{"compound": "Er3Si5–AlGaN2(10-10) interface", "method": "ML-r2SCAN with HSE06 band edges", "remark": "this method failed a lab check; 4f levels left out", "electron barrier [eV]": 1.55}
{"compound": "Au2Bi–ZnTe(110) interface", "method": "ML-r2SCAN with HSE06 band edges", "remark": "this method failed a lab check", "electron barrier [eV]": 1.27}
{"compound": "Lu5Si3–Si(111) interface, with Ca segregation", "method": "ML-r2SCAN with HSE06 band edges", "remark": "this method failed a lab check", "electron barrier [eV]": 0.27}
{"compound": "Ti3Sb–O-terminated diamond(100) interface", "method": "ML-r2SCAN with HSE06 band edges", "remark": "this method failed a lab check", "electron barrier [eV]": 2.84}